melt-quenched amorphous GeSiTeSe (atomic ratio Ge:Si:Te:Se = 23:12:20:45) / ML-r2SCAN with HSE06's shift (remark: a learned potential made the glass; this method failed a lab check) / predicted Tauc gap 1.11 eV